Task: estimate the ML-DFT-PBEsol result for Hf(O2)5 (P4/mcc) (remark: without LO-TO splitting).
Answer: highest optical phonon frequency at Γ 1693 cm-1

Q: What does ML-DFT-r2SCAN give for X1 phase Y2SiO5 (remark: without LO-TO splitting)?
A: The highest optical phonon frequency at Γ is 1021 cm-1.

Q: What does ML-r²SCAN+rVV10 give for trigonal Cl6 Li1 Rb2 Rh1 (P-3m1, no. 164) (remark: without LO-TO splitting)?
A: The highest optical phonon frequency at Γ is 370 cm-1.

Task: estimate the ML-DFT-HSE06 result for C4H7ClN2Na2O4S (Imma) (remark: without LO-TO splitting).
Answer: highest optical phonon frequency at Γ 3688 cm-1

Q: What does ML-r²SCAN+U give for La2InCoO6 (P1) (remark: without LO-TO splitting)?
A: The highest optical phonon frequency at Γ is 650 cm-1.

Task: estimate the ML-DFT-r2SCAN result for rhombohedral Ag2 Cr3 O8 Sb1 (R-3m, no. 166) (remark: without LO-TO splitting).
Answer: highest optical phonon frequency at Γ 691 cm-1

Q: What does ML-DFT-r2SCAN give for Ba4SnRu3O12 (P1) (remark: without LO-TO splitting)?
A: The highest optical phonon frequency at Γ is 726 cm-1.

Q: What does ML-DFT-HSE06 give for cubic Ga2 O7 Sn2 (Fd-3m, no. 227) (remark: without LO-TO splitting)?
A: The highest optical phonon frequency at Γ is 817 cm-1.